Learned estimates of DFT results for materials that may not exist (not simulated directly)

1. Cr2MoO8 [Cm]: ML-r²SCAN+U second-order elastic constant C33 72 GPa
2. CaGeSe3 [C2/m]: ML-r²SCAN+rVV10 second-order elastic constant C33 56 GPa
3. TiTaMo [Imma]: ML-r2SCAN second-order elastic constant C33 267 GPa
4. GaCu25As9Se5 [Pmma]: ML-r2SCAN second-order elastic constant C33 123 GPa
5. La3Bi2Sb [Immm]: ML-r²SCAN+rVV10 second-order elastic constant C33 100 GPa
6. Cs2LiPS4 [Fddd]: ML-r²SCAN+rVV10 and r²SCAN second-order elastic constant C33 29 GPa
7. Ca2CuAu [Amm2]: ML-r2SCAN second-order elastic constant C33 68 GPa
8. LiCdPO4 [Pna21]: ML-r2SCAN second-order elastic constant C33 137 GPa
9. Y10In4CoPd [P1]: ML-r2SCAN second-order elastic constant C33 87 GPa
10. La3Co7Al2 [R-3m]: ML-r2SCAN second-order elastic constant C33 155 GPa
11. Sr3AuIn3Ga2 [P-62m]: ML-r2SCAN second-order elastic constant C33 82 GPa
12. Mo8Se3N3 [I4/mmm]: ML-r2SCAN second-order elastic constant C33 165 GPa
13. Y2FeRh4B4 [Fmmm]: ML-r2SCAN second-order elastic constant C33 395 GPa
14. ScMnAl11 [C2/m]: ML-r2SCAN second-order elastic constant C33 145 GPa
15. Ba3Nb2RuS9 [P-3m1]: ML-r²SCAN+U second-order elastic constant C33 131 GPa
16. BaYCoMnO5 [Cm]: ML-r²SCAN+U second-order elastic constant C33 199 GPa
17. LiV(PO4)Cl [P-1]: ML-r²SCAN+U second-order elastic constant C33 104 GPa
18. ScNiB3 [P-6m2]: ML-r2SCAN second-order elastic constant C33 439 GPa
19. Sc2Nb2Al12CuPt [P63/mmc]: ML-r2SCAN second-order elastic constant C33 206 GPa
20. Zr3Pt2Si3 [P-62m]: ML-r2SCAN second-order elastic constant C33 224 GPa
21. NbWZn2 [Immm]: ML-r2SCAN second-order elastic constant C33 274 GPa
22. Gd12Tc21Mo7 [Amm2]: ML-r2SCAN second-order elastic constant C33 210 GPa
23. YCo3C3 [P63/mmc]: ML-r2SCAN second-order elastic constant C33 426 GPa
24. UO3 [P-3m1]: ML-r2SCAN second-order elastic constant C33 168 GPa